Estimates for ideal, clean interfaces

Compound, Theory, Remark, Work of separation [J/m²]
hexagonal Co(0001)/Sc4C3(110) interface, surrogate r2SCAN+rVV10, this method failed a lab check: work of separation, 2.99
MoP(10-10)/SrH2(011) interface, surrogate r2SCAN+rVV10, this method failed a lab check: work of separation, 1.27
TmTl(110)/ErMg(110) interface, surrogate r2SCAN+rVV10, -, 2.23
ScS(100)/NbFeSb(100) interface, surrogate r2SCAN+rVV10, this method failed a lab check: work of separation, 1.74
Sr(001) bonded to wurtzite-type AlN(11−20), surrogate r2SCAN+rVV10, this method failed its lab check, 1.24
LiTl(100)/NbGa3(001) interface, surrogate r2SCAN+rVV10, -, 1.67
Bi2SiO5(100)/MgAs4(101) interface, surrogate r2SCAN+rVV10, -, 1.12
FePd(101)/PrPt2(100) interface, surrogate r2SCAN+rVV10, -, 3.14
Fm-3m MgS(100) on P42/nmc ZrO2(001), surrogate r2SCAN+rVV10, -, 1.64
P4/mmm MnPd(001) on P21/m HfTe3(001), surrogate r2SCAN+rVV10, -, 1.96
SiTe2(10-10)/Sn(100) interface, surrogate r2SCAN+rVV10, -, 0.4
MoP(0001)/Bi2O2Se(112) interface, surrogate r2SCAN+rVV10, this method failed a lab check: work of separation, 2.72